Estimates, from a fitted model

# ML-estimated energy of formation [eV atom⁻¹]; ML-estimated bulk modulus K [GPa]; ML-estimated melting point [K]; ML-estimated volume per atom [Å³]; ML-estimated Debye temperature [kelvins]
NaZr3V3O14: -2.99 97 1700 13.83 449
MgNiSb: -0.41 91 1400 18.48 349
BaNa$_{3}$ScCN$_{4}$: -0.84 55 1300 15.74 354
Tl$_{2}$Sn$_{3}$Br$_{8}$: -0.89 17.5 540 32.0 125
LiNiN: -0.27 78 1200 11.56 426
InFeS$_{3}$: -0.64 48.7 1200 20.7 254
Cs$_{3}$Dy$_{2}$F$_{9}$: -3.80 29.0 1100 20.3 199
TlP$_{2}$AuCl$_{14}$: -0.76 9.5 360 28.1 127